interface of In0.0625Al0.5625Ga0.375As with AlP, pseudomorphic on InP(001) by ML-HSE06+SOC (remark: this method failed a lab check) -> conduction band offset (AlP relative to In0.0625Al0.5625Ga0.375As) -0.47 eV
In0.5Al0.5Sb/MgS on In0.625Ga0.375Sb(001) by ML-HSE06+SOC (remark: this method failed a lab check) -> conduction band offset (MgS relative to In0.5Al0.5Sb) -0.03 eV
interface of Ga0.3125Al0.6875As with Al0.6875In0.3125As, pseudomorphic on GaAs(110) by ML-HSE06+SOC (remark: this method failed a lab check) -> conduction band offset (In0.3125Al0.6875As relative to Al0.6875Ga0.3125As) -0.17 eV
In0.375Ga0.625As0.875Sb0.125/AlAs on Si0.75Ge0.25(001) by ML-HSE06+SOC (remark: this method failed a lab check) -> conduction band offset (AlAs relative to In0.375Ga0.625As0.875Sb0.125) 0.24 eV
GaSb/GaAs on InP(001) by ML-HSE06+SOC (remark: this method failed a lab check) -> conduction band offset (GaAs relative to GaSb) -0.64 eV
Zn0.9375Mg0.0625Te/GaSb on InAs(001) by ML-HSE06+SOC (remark: this method failed a lab check) -> conduction band offset (GaSb relative to Zn0.9375Mg0.0625Te) -0.58 eV
interface of Al0.5In0.5As with In0.375Ga0.625As0.3125Sb0.6875, pseudomorphic on InP(001) by ML-HSE06+SOC (remark: this method failed a lab check) -> conduction band offset (In0.375Ga0.625As0.3125Sb0.6875 relative to In0.5Al0.5As) -0.07 eV
interface of AlP0.8125As0.1875 with In0.25Al0.5625Ga0.1875As0.875Sb0.125, pseudomorphic on GaAs(001) by ML-HSE06+SOC (remark: this method failed a lab check) -> conduction band offset (In0.25Al0.5625Ga0.1875As0.875Sb0.125 relative to AlAs0.1875P0.8125) 0.50 eV
interface of Al0.6875In0.3125As with In0.5Ga0.5As0.875Sb0.125, pseudomorphic on InP(110) by ML-HSE06+SOC (remark: this method failed a lab check) -> conduction band offset (In0.5Ga0.5As0.875Sb0.125 relative to In0.3125Al0.6875As) -0.66 eV
interface of In0.8125Al0.125Ga0.0625As with InP, pseudomorphic on In0.75Ga0.25As(001) by ML-HSE06+SOC (remark: this method failed a lab check) -> conduction band offset (InP relative to In0.8125Al0.125Ga0.0625As) 0.30 eV
interface of In0.375Al0.625As0.75P0.25 with Ga0.6875Al0.3125As, pseudomorphic on InAs0.6875P0.3125(110) by ML-HSE06+SOC (remark: this method failed a lab check) -> conduction band offset (Al0.3125Ga0.6875As relative to In0.375Al0.625As0.75P0.25) -0.37 eV
interface of Mg0.9375Hg0.0625Te with Al0.375In0.625Sb, pseudomorphic on GaSb(001) by ML-HSE06+SOC (remark: this method failed a lab check) -> conduction band offset (In0.625Al0.375Sb relative to Hg0.0625Mg0.9375Te) -0.47 eV
interface of In0.1875Ga0.8125As0.25Sb0.75 with In0.6875Ga0.3125As0.5Sb0.5, pseudomorphic on InAs(001) by ML-HSE06+SOC (remark: this method failed a lab check) -> conduction band offset (In0.6875Ga0.3125As0.5Sb0.5 relative to In0.1875Ga0.8125As0.25Sb0.75) -0.26 eV
interface of Ga0.625In0.375As with Al0.1875In0.8125P, pseudomorphic on Cd0.5Mg0.5Se(110) by ML-HSE06+SOC (remark: this method failed a lab check) -> conduction band offset (In0.8125Al0.1875P relative to In0.375Ga0.625As) 0.54 eV
interface of Ga0.875Al0.125As with Ge0.28125Si0.71875, pseudomorphic on Ge(110) by ML-HSE06+SOC (remark: this method failed a lab check) -> conduction band offset (Si0.71875Ge0.28125 relative to Al0.125Ga0.875As) -0.33 eV
interface of CdSe0.125S0.875 with In0.25Al0.25Ga0.5As, pseudomorphic on ZnS0.5Se0.5(001) by ML-HSE06+SOC (remark: this method failed a lab check) -> conduction band offset (In0.25Al0.25Ga0.5As relative to CdS0.875Se0.125) 0.75 eV
interface of InP0.5As0.5 with GaSb0.5As0.5, pseudomorphic on In0.5Al0.5As(001) by ML-HSE06+SOC (remark: this method failed a lab check) -> conduction band offset (GaAs0.5Sb0.5 relative to InAs0.5P0.5) 0.40 eV
In0.4375Ga0.5625As/GaSb on GaAs(001) by ML-HSE06+SOC (remark: this method failed a lab check) -> conduction band offset (GaSb relative to In0.4375Ga0.5625As) 0.52 eV
interface of Si with Ga0.9375Al0.0625As, pseudomorphic on Ge(110) by ML-HSE06+SOC (remark: this method failed a lab check) -> conduction band offset (Al0.0625Ga0.9375As relative to Si) 0.42 eV
interface of Al0.5Ga0.5As0.625Sb0.375 with Ga0.25In0.75As, pseudomorphic on In0.7Al0.3As(001) by ML-HSE06+SOC (remark: this method failed a lab check) -> conduction band offset (In0.75Ga0.25As relative to Al0.5Ga0.5As0.625Sb0.375) -0.94 eV
interface of GaN with Mg0.0625Cd0.0625Zn0.875O, pseudomorphic on Mg0.1875Zn0.8125O(0001) by ML-HSE06+SOC (remark: this method failed a lab check) -> conduction band offset (Mg0.0625Cd0.0625Zn0.875O relative to GaN) -0.39 eV
interface of ZnSe with Ge0.65625Si0.34375, pseudomorphic on Ge(001) by ML-HSE06+SOC (remark: this method failed a lab check) -> conduction band offset (Si0.34375Ge0.65625 relative to ZnSe) -0.11 eV
interface of InAs with Al0.6875Ga0.3125As0.75P0.25, pseudomorphic on InP(001) by ML-HSE06+SOC (remark: this method failed a lab check) -> conduction band offset (Al0.6875Ga0.3125As0.75P0.25 relative to InAs) 0.77 eV
interface of AlSb0.75As0.25 with Mg0.125Cd0.875S, pseudomorphic on GaAs0.3125Sb0.6875(110) by ML-HSE06+SOC (remark: this method failed a lab check) -> conduction band offset (Cd0.875Mg0.125S relative to AlAs0.25Sb0.75) -0.93 eV
interface of GaSb with AlSb0.75As0.25, pseudomorphic on In0.875Al0.125As(001) by ML-HSE06+SOC (remark: this method failed a lab check) -> conduction band offset (AlAs0.25Sb0.75 relative to GaSb) 0.19 eV
GaAs/Al0.9375Ga0.0625As0.625Sb0.375 on Si0.75Ge0.25(001) by ML-HSE06+SOC (remark: this method failed a lab check) -> conduction band offset (Al0.9375Ga0.0625As0.625Sb0.375 relative to GaAs) -0.15 eV
interface of Ga0.375Al0.625As with GaAs, pseudomorphic on InP(001) by ML-HSE06+SOC (remark: this method failed a lab check) -> conduction band offset (GaAs relative to Al0.625Ga0.375As) -0.49 eV
InP/AlAs0.875Sb0.125 on GaAs(001) by ML-HSE06+SOC (remark: this method failed a lab check) -> conduction band offset (AlAs0.875Sb0.125 relative to InP) 0.27 eV
interface of Al0.3125In0.6875Sb with MgTe0.75Se0.25, pseudomorphic on CdTe(001) by ML-HSE06+SOC (remark: this method failed a lab check) -> conduction band offset (MgSe0.25Te0.75 relative to In0.6875Al0.3125Sb) 0.71 eV
GaSb/In0.6875Al0.3125P on InP(001) by ML-HSE06+SOC (remark: this method failed a lab check) -> conduction band offset (In0.6875Al0.3125P relative to GaSb) -0.15 eV
interface of Zn0.6875Hg0.3125Se with Al0.5In0.5As, pseudomorphic on InP(001) by ML-HSE06+SOC (remark: this method failed a lab check) -> conduction band offset (In0.5Al0.5As relative to Hg0.3125Zn0.6875Se) 0.54 eV
interface of In0.25Ga0.75As0.4375P0.5625 with Hg0.3125Zn0.625Mg0.0625S, pseudomorphic on In0.25Al0.75As(001) by ML-HSE06+SOC (remark: this method failed a lab check) -> conduction band offset (Hg0.3125Zn0.625Mg0.0625S relative to In0.25Ga0.75As0.4375P0.5625) -0.34 eV